Estimated by a model fitted to DFT

When interstitial iron adjacent to a cadmium atom occupying a zirconium lattice site in HfZrO₄ (HZO) (space group Pc, #7) (an ordered alloy) is calculated with estimated DFT-HSE06, the binding energy of the complex for Fermi level at the host's own trapped hole's level (energy cost of separating the pair) is 0.7 eV.